Estimates for ideal, clean interfaces

{"compound": "P4/nmm LaOCl(001) on F-43m AlP(100)", "method": "ML-r²SCAN+rVV10", "work of separation [J/m²]": 0.34}
{"compound": "D03-ordered triiron aluminide (110) on a NaCl-type terbium nitride (100) substrate", "method": "ML-r²SCAN+rVV10", "remark": "this method failed a lab check: work of separation", "work of separation [J/m²]": 2.57}
{"compound": "hexagonal nickel arsenide (10-10) on a hexagonal technetium (0001) substrate", "method": "ML-r²SCAN+rVV10", "work of separation [J/m²]": 3.08}
{"compound": "P63/mmc Re(10-11) on I-42m Ag2ZnSnS4(103)", "method": "ML-r²SCAN+rVV10", "remark": "this method failed a lab check: work of separation", "work of separation [J/m²]": 3.32}
{"compound": "fcc copper (100) on a trigonal hafnium disulfide (0001) substrate", "method": "ML-r²SCAN+rVV10", "remark": "this method failed a lab check: work of separation", "work of separation [J/m²]": 1.02}
{"compound": "orthorhombic CaAg (001) on a cubic Ba3SnO (110) substrate", "method": "ML-r²SCAN+rVV10", "work of separation [J/m²]": 0.83}
{"compound": "lithium carbonate (001) (zabuyelite structure) with a silver (001) overlayer", "method": "ML-r²SCAN+rVV10", "remark": "this method failed a lab check: a work of adhesion's change between two substrates", "work of separation [J/m²]": 0.41}
{"compound": "rhombohedral ferric oxide (10-11) on a rhombohedral barium hexafluorotitanate (01-12) substrate", "method": "ML-r²SCAN+rVV10", "work of separation [J/m²]": 0.8}
{"compound": "rhombohedral LiPb (10-11) on an orthorhombic silver copper sulfide (010) substrate", "method": "ML-r²SCAN+rVV10", "remark": "this method failed a lab check: work of separation", "work of separation [J/m²]": 1.3}
{"compound": "cubic titanium nitride (100) on a tetragonal copper zinc germanium sulfide (110) substrate", "method": "ML-r²SCAN+rVV10", "remark": "this method failed a lab check: work of separation", "work of separation [J/m²]": 0.77}
{"compound": "V-terminated vanadium diboride (0001) (aluminium diboride structure) with an AgMg (110) overlayer", "method": "ML-r²SCAN+rVV10", "remark": "this method has passed no lab check, and failed one on pairs that react", "work of separation [J/m²]": 3.23}
{"compound": "P-4m2 InGaSb2(100) [zincblende (110)] on I-42m Cu2CdSiTe4(001)", "method": "ML-r²SCAN+rVV10", "work of separation [J/m²]": 0.42}
{"compound": "Fm-3m CaTe(100) on F-43m CdS(110)", "method": "ML-r²SCAN+rVV10", "work of separation [J/m²]": 0.41}
{"compound": "tetragonal RuIn3 (101) on a cubic beryllium selenide (110) substrate", "method": "ML-r²SCAN+rVV10", "work of separation [J/m²]": 0.83}
{"compound": "hexagonal Nb3S4 (10-10) on a cubic antiperovskite Na3OCl (100) substrate", "method": "ML-r²SCAN+rVV10", "remark": "this method failed a lab check: work of separation", "work of separation [J/m²]": 1.74}
{"compound": "rhombohedral titanium(III) oxide (01-12) on a silicon carbide (110) (F-43m) substrate", "method": "ML-r²SCAN+rVV10", "remark": "this method failed a lab check: work of separation", "work of separation [J/m²]": 2.35}
{"compound": "low-temperature chromium triiodide (0001) on a CaFe2O4-type strontium yttrium oxide (100) substrate", "method": "ML-r²SCAN+rVV10", "work of separation [J/m²]": 0.35}
{"compound": "hexagonal hafnium (10-10) on a tetragonal tungsten monoboride (001) substrate", "method": "ML-r²SCAN+rVV10", "work of separation [J/m²]": 4.93}
{"compound": "orthorhombic AuSn4 (010) on a tetragonal trinickel phosphide (110) substrate", "method": "ML-r²SCAN+rVV10", "work of separation [J/m²]": 1.78}
{"compound": "rhombohedral LiPb (10-11) on a cubic LaPb3 (100) substrate", "method": "ML-r²SCAN+rVV10", "work of separation [J/m²]": 1.39}
{"compound": "Im-3m Na(110) on Cmcm Fe3Al2Si4(010)", "method": "ML-r²SCAN+rVV10", "work of separation [J/m²]": 1.44}
{"compound": "orthorhombic BaAu2P4 (001) on a cubic magnesium silicide (110) substrate", "method": "ML-r²SCAN+rVV10", "work of separation [J/m²]": 1.57}
{"compound": "C49 hafnium digermanide (001) on a trigonal ThCu2P2 (10-11) substrate", "method": "ML-r²SCAN+rVV10", "remark": "this method failed a lab check: work of separation", "work of separation [J/m²]": 1.57}
{"compound": "CuAu-type NbIr (101) on an orthorhombic bismuth tantalate (010) substrate", "method": "ML-r²SCAN+rVV10", "remark": "this method failed a lab check: work of separation", "work of separation [J/m²]": 2.05}